Machine-learning estimates, not calculations

Q: What does surrogate HSE06 hybrid DFT give for a defect pair of an As-on-Hf substitution and an In-on-Hf substitution in monoclinic hafnium oxide?
A: The E_b (isolated defects minus complex) for As(Hf) (q = +1) + In(Hf) (q = -1) -> (As(Hf)–In(Hf)) (q = 0) is 0.43 eV.

Q: What does surrogate HSE06 hybrid DFT give for Au on C's site next to vanadium (V, which isn't a vacancy) on Si's site in 3C-SiC in F-43m?
A: The E_b (isolated defects minus complex) for Au(C) (q = +1) + vanadium(Si) (q = +1) -> (Au(C)–vanadium(Si)) (q = +2) is 0.86 eV.

Task: estimate the ML-estimated r2SCAN meta-GGA result for Ru hopping between interstitial positions in θ-alumina in #12 (charge state +2).
Answer: migration barrier 1.4 eV